Estimated by a model fitted to DFT

| formula | symmetry | case | theory | remark | result |
|---|---|---|---|---|---|
| corundum (aluminum oxide) | - | H interstitial defect next to a K dopant on an Al site | estimated hybrid DFT (HSE06) | shallow levels aren't counted | (+/2+) charge transition level above the VBM 0.37 eV |
| zircon (ZrSiO4) | - | Li interstitial defect next to a La dopant on a Si site | ML-predicted hybrid DFT (HSE06) | shallow levels aren't counted | (+/2+) charge transition level above the VBM 0.69 eV |
| hafnium orthosilicate | I4_1/amd | Mg dopant on a Hf site next to a C dopant on a Hf site | ML-predicted hybrid DFT (HSE06) | shallow levels aren't counted | (+/2+) charge transition level above the VBM 0.33 eV |
| C-type yttria | - | O vacancy defect next to a Se dopant on an O site | ML-predicted hybrid DFT (HSE06) | shallow levels aren't counted | (0/+) charge transition level above the VBM 4.25 eV |
| low quartz (silicon dioxide) | - | Be dopant on a Si site next to a B dopant on a Si site | estimated hybrid DFT (HSE06) | shallow levels aren't counted | (3−/2−) charge transition level above the VBM 4.97 eV |
| aluminum nitride | - | O interstitial defect next to a Na dopant on an Al site | ML-estimated hybrid DFT (HSE06) | shallow levels aren't counted | (−/0) charge transition level above the VBM 1.4 eV |
| disilicon dinitride oxide | Cmc2_1 | S dopant on an O site next to a Ge dopant on a Si site | ML-estimated hybrid DFT (HSE06) | shallow levels aren't counted | (2−/0) charge transition level above the VBM 5.01 eV |
| 3C-SiC | F-43m | Al on Si's site next to Cu on C's site | ML-estimated hybrid DFT (HSE06) | shallow levels aren't counted | (0/+) charge transition level above the VBM 0.55 eV |
| 2H-tungsten diselenide | P6_3/mmc | F interstitial defect next to a W vacancy defect | ML-predicted hybrid DFT (HSE06) | shallow levels aren't counted | (−/0) charge transition level above the VBM 0.18 eV |
| beta-silicon nitride | P6_3/m | Na interstitial defect next to an As dopant on a Si site | surrogate hybrid DFT (HSE06) | shallow levels aren't counted | (4−/2−) charge transition level above the VBM 5.78 eV |
| bixbyite indium(III) oxide | - | Zn dopant on an In site next to a La dopant on an In site | ML-hybrid DFT (HSE06) | shallow levels aren't counted | (−/0) charge transition level above the VBM 1.05 eV |
| zincblende Si0.5Ge0.5 | - | Sn dopant on a Ge site next to an O dopant on a Si site, alloy in an ordered configuration | estimated hybrid DFT (HSE06) | shallow levels aren't counted | (−/0) charge transition level above the VBM 1.01 eV |
| monoclinic hafnia | - | Na interstitial defect next to an In dopant on a Hf site | estimated hybrid DFT (HSE06) | shallow levels aren't counted | (2−/0) charge transition level above the VBM 5.57 eV |
| IGZO | P2/m | Ga-on-Zn antisite defect next to an Ag dopant on an In site, alloy in an ordered configuration | ML-estimated hybrid DFT (HSE06) | shallow levels aren't counted | (−/0) charge transition level above the VBM 1.1 eV |
| indium(III) phosphide | - | O dopant on a P site next to a Ga dopant on an In site | ML-hybrid DFT (HSE06) | shallow levels aren't counted | (−/0) charge transition level above the VBM 1.3 eV |
| silicon | - | Co interstitial defect next to a substitutional La impurity | ML-predicted hybrid DFT (HSE06) | shallow levels aren't counted | (0/+) charge transition level above the VBM 0.48 eV |